a-Ti–Si–Se (51 at.% Ti, 10 at.% Si and 39 at.% Se); ML-r2SCAN with HSE06's shift (remark: a learned potential made the glass; this method failed a lab check); estimated Tauc gap energy E_T 2.49 eV
a-AlLiSiOx (Al:Li:Si = 81:10:9); ML-r2SCAN with HSE06's shift (remark: a learned potential made the glass; this method failed a lab check); estimated Tauc gap energy E_T 5.70 eV
a-ZrSiAlOx (Zr:Si:Al = 76:14:10); ML-r2SCAN with HSE06's shift (remark: a learned potential made the glass; this method failed a lab check); estimated Tauc gap energy E_T 5.25 eV
amorphous Mg65Ta14Na14Ge7 oxide; ML-r2SCAN with HSE06's shift (remark: a learned potential made the glass; this method failed a lab check); estimated Tauc gap energy E_T 4.82 eV
a-In–Si–Se (22 at.% In, 37 at.% Si and 41 at.% Se); ML-r2SCAN with HSE06's shift (remark: a learned potential made the glass; this method failed a lab check); estimated Tauc gap energy E_T 1.06 eV
amorphous Cu75Al25 oxynitride with 50% N; ML-r2SCAN with HSE06's shift (remark: a learned potential made the glass; this method failed a lab check); estimated Tauc gap energy E_T 2.70 eV
a-Al-Si-B-O-N (cation ratio Al:Si:B = 49:31:20, N/(N+O) = 0.5); ML-r2SCAN with HSE06's shift (remark: a learned potential made the glass; this method failed a lab check); estimated Tauc gap energy E_T 4.95 eV
a-Hf–Sb–Te (20 at.% Hf, 42 at.% Sb and 38 at.% Te); ML-r2SCAN with HSE06's shift (remark: a learned potential made the glass; this method failed a lab check); estimated Tauc gap energy E_T 0.83 eV
amorphous Ti71La29 oxide; ML-r2SCAN with HSE06's shift (remark: a learned potential made the glass; this method failed a lab check); estimated Tauc gap energy E_T 4.26 eV
a-Si-B-O-N (cation ratio Si:B = 91:9, N/(N+O) = 0.46); ML-r2SCAN with HSE06's shift (remark: a learned potential made the glass; this method failed a lab check); estimated Tauc gap energy E_T 5.13 eV
a-Si-B-O-N (cation ratio Si:B = 76:24, N/(N+O) = 0.79); ML-r2SCAN with HSE06's shift (remark: a learned potential made the glass; this method failed a lab check); estimated Tauc gap energy E_T 4.56 eV
amorphous Ta53Bi35Nb12 oxide; ML-r2SCAN with HSE06's shift (remark: a learned potential made the glass; this method failed a lab check); estimated Tauc gap energy E_T 4.10 eV
a-AlLaZrHfOx (Al:La:Zr:Hf = 39:26:22:13); ML-r2SCAN with HSE06's shift (remark: a learned potential made the glass; this method failed a lab check); estimated Tauc gap energy E_T 5.53 eV
a-Ge–As–Se (33 at.% Ge, 43 at.% As and 24 at.% Se); ML-r2SCAN with HSE06's shift (remark: a learned potential made the glass; this method failed a lab check); estimated Tauc gap energy E_T 0.73 eV
amorphous Si89Y11 oxynitride with 73% N; ML-r2SCAN with HSE06's shift (remark: a learned potential made the glass; this method failed a lab check); estimated Tauc gap energy E_T 4.53 eV
amorphous Ti51Nb36Zn13 oxide; ML-r2SCAN with HSE06's shift (remark: a learned potential made the glass; this method failed a lab check); estimated Tauc gap energy E_T 4.08 eV